RuK3O4 [C2/m, no. 12], T = 300 K | ML-r2SCAN | lattice contribution to thermal conductivity in the isotopically pure limit: 1.15 W/m-K
NbS3 [P21/c], Sb on S's site, in the growth that favours it most | ML-r²SCAN+rVV10 with HSE06 band edges (remark: further charges may be stable) | defect formation energy with EF halfway between the VBM and CBM: 1.40 eV